Surrogate-model predictions

Within ML-r2SCAN+rVV10, a film of scheelite-type CaZnF4(001) on cubic copper tantalum sulfide (110) is found to have a W_sep of 0.5 J m⁻².

a film of cubic titanium nitride (100) on bcc tantalum(100) was studied in ML-r2SCAN+rVV10, where its W_sep equals 2.9 J m⁻².

a film of cubic lanthanum(100) on trigonal Li2CeP2(0001) was studied in ML-r2SCAN+rVV10 (remark: this method failed a lab check: work of separation), where its W_sep equals 1.7 J m⁻².

a film of C40 niobium digermanide (0001) on cubic scandium trialuminide (100) was studied in ML-r2SCAN+rVV10, where its W_sep equals 2.8 J m⁻².

a film of orthorhombic palladium tetrafluoride (110) on trigonal Ge2As2Te5(0001) was studied in ML-r2SCAN+rVV10, where its W_sep equals 0.9 J m⁻².

Within ML-r2SCAN+rVV10, a film of orthorhombic ruthenium diboride (001) on cubic chromium nitride (100) (remark: this method failed a lab check: work of separation) is found to have a W_sep of 3.3 J m⁻².

a film of hexagonal Zr3Al3C5(0001) on cubic yttrium dodecaboride (111) was studied in ML-r2SCAN+rVV10, where its W_sep equals 3.2 J m⁻².

Within ML-r2SCAN+rVV10, a film of cubic LuRh2(100) on fcc lead(100) is found to have a W_sep of 2.5 J m⁻².

a film of cubic potassium tantalate (110) on orthorhombic calcium titanate (100) was studied in ML-r2SCAN+rVV10, where its W_sep equals 2.7 J m⁻².

a film of tetragonal silver gallium selenide (101) on monoclinic ditellurium pentoxide (001) was studied in ML-r2SCAN+rVV10, where its W_sep equals 0.9 J m⁻².

Within ML-r2SCAN+rVV10, a film of bcc tungsten(110) on hexagonal tantalum disilicide (10-11) is found to have a W_sep of 4.6 J m⁻².

Within ML-r2SCAN+rVV10, a film of orthorhombic Ti9Se2(010) on rhombohedral NaErS2(10-11) (remark: this method failed a lab check: work of separation) is found to have a W_sep of 1.5 J m⁻².